Values estimated by a neural network for real and hypothetical materials (not calculations):

With ML-r2SCAN+rVV10, we obtain for the CaMg₂As₂(101̄2) surface in P3̄m1 a surface energy σ of 0.9 J m⁻².

Calculations on non-crystalline Zr₀.₇₅Al₀.₁₄Sc₀.₁₁O₀.₉₂N₀.₆₄ with ML-DFT (r2SCAN) (remark: a learned potential made the glass) yield a low-frequency dielectric constant of 26.

Calculations on the (103) surface of MnCoNi2 in I4/mmm with ML-DFT (r2SCAN) yield an electron work function of 4.3 eV.

Calculations on GdHg8Zn7PSe8Te7 in R3m with ML-r2SCAN+rVV10 yield a predicted bandgap of 0.3 eV.

With ML-DFT (r2SCAN), we obtain for the Sr₃CuIrO₆(111) surface in C2/c (from the bulk band edges) a VBM depth below vacuum of 2.7 eV.

Calculations on the Cu₂FeGa₃O₈(001) surface in C2/m (from the bulk band edges) with ML-r2SCAN+U yield a VBM depth below vacuum of 6.7 eV.

Calculations on amorphous C85N15 at 2.206 g/cm³ with ML-r2SCAN+rVV10 (remark: a learned potential made the glass) yield an energy of formation from the elements of 0.4 eV per atom.

Calculations on the (111) surface of MgAlVO4 in Cmcm (from the bulk band edges) with ML-DFT (r2SCAN) yield a VBM depth below vacuum of 4.6 eV.

With ML-r2SCAN+rVV10 with HSE06 band edges, we obtain for 4H-CdBr₂(0001) [4H polytype] on top of cubic PbS(100) a valence band offset (CdBr₂ relative to PbS) of -3.5 eV.

Calculations on Ac vacancy diffusion in AcAuO₃ in Pbcm (ion charge: 3, path: the easiest) with ML-HSE06 on a learned potential's paths yield a migration energy of 2.4 eV.

Calculations on the ZrO₃(001) surface in P2₁/m with ML-DFT (r2SCAN) yield a hydrogen adsorption energy calculated with the r²SCAN functional of 0.3 eV.

With ML-DFT (r2SCAN), we obtain for the LiSr₂US₅(310) surface in Cmc2₁ a surface energy σ of 0.5 J m⁻².

With ML-r2SCAN+rVV10, we obtain for the (001) surface of K2PbTi2O6 in P21/m a surface energy σ of 0.4 J m⁻².

With ML-r2SCAN+rVV10 with HSE06 band edges, we obtain for the Fe(110)–SnO₂(100) interface an n-type Schottky barrier height of -0.4 eV.

With ML-r2SCAN+rVV10, we obtain for δ-NbN(100)/α-Pt₂Si(112) (remark: this method failed a lab check) an ideal work of separation (W_sep) of 2.2 J m⁻².

With ML-DD-RSH-CAM, we obtain for a Se monovacancy in Nb₂SeSBr₆ in P2₁/m (remark: further charges may be stable) an ε(0/−) − Ev of 1.8 eV.